Surrogate-model predictions:

Q: What does ML-r²SCAN+U give for monoclinic W8Sr7RaO24 (P2, No. 3)?
A: The CBM effective mass is 1.40 m0.

Q: What does ML-r²SCAN with HSE06 band edges give for Li incorporated on the Mg sublattice in rhombohedral MgCN2 (R-3m, No. 166) (in the growth limit that most favours this defect) (remark: further charges may be stable)?
A: The formation energy with the Fermi level at midgap is 0.84 eV.

Q: What does ML-DFT (r2SCAN) give for Rb2AgHgF6 (Fm-3m)?
A: The incompressibility is 57 GPa.

Task: estimate the ML-DFT (r2SCAN) result for the (11-1) surface of Ti15MnO24 (P1).
Answer: specific surface energy 1.22 J/m²

Q: What does ML-DFT (r2SCAN) give for orthorhombic Ga3BeLu7Rh (Cmmm, No. 65)?
A: The incompressibility is 74 GPa.

Q: What does ML-DFT (PBEsol) give for orthorhombic Sc2YSe2S (Immm, No. 71)?
A: The predicted energy band gap is 0.00 eV.

Task: estimate the ML-r²SCAN, quasi-harmonic to first order result for tetragonal Nb5B2P (I4/mcm, No. 140).
Answer: average linear CTE at 300 K (r2SCAN) 5.9 10⁻⁶/K

Task: estimate the ML-hybrid DFT (HSE06) result for the (210) orthorhombic AlMn2Si3B24 surface (Pmn2_1, No. 31) (from the bulk band edges).
Answer: ionisation energy 5.21 eV

Task: estimate the ML-r²SCAN+rVV10 result for the PdBi2/1L-SnS contact.
Answer: work of adhesion W_adh for rigid separation 0.41 J/m²

Q: What does ML-r²SCAN with HSE06 band edges give for a Se-site vacancy in trigonal ZnSe (P3m1, No. 156) (in the growth limit that most favours this defect) (remark: further charges may be stable)?
A: The formation energy with the Fermi level at midgap is 2.02 eV.

Task: estimate the ML-HSE06 + spin-orbit coupling result for In0.5625Al0.0625Ga0.375As/Cd0.9375Mg0.0625S0.875Se0.125 on InP(001) (remark: this method failed a lab check).
Answer: band offset VBM(In0.5625Al0.0625Ga0.375As) − VBM(Cd0.9375Mg0.0625S0.875Se0.125) 1.29 eV

Task: estimate the ML-DFT (r2SCAN) result for RbTcF5 (C2/c).
Answer: heat of formation -2.69 eV/atom

Q: What does ML-G0W0 with spin-orbit coupling give for tetragonal ordered Mg0.5Zn0.5Al2Si0.5Ge0.5N4 (I-42m, No. 121)?
A: The predicted energy band gap is 5.17 eV.

Q: What does ML-r²SCAN+rVV10 give for orthorhombic InLaTeO2 (Imm2, No. 44)?
A: The predicted energy band gap is 1.49 eV.

Q: What does ML-DD-RSH-CAM give for a P-site vacancy in monoclinic ordered ZnSnAs0.5P1.5 (C2, No. 5) (remark: further charges may be stable)?
A: The (0/−) acceptor level above the valence band is 0.90 eV.

Q: What does ML-DFT (r2SCAN) give for the (112) orthorhombic Cu5Pd7La surface (Imm2, No. 44)?
A: The E_vac − E_F is 4.33 eV.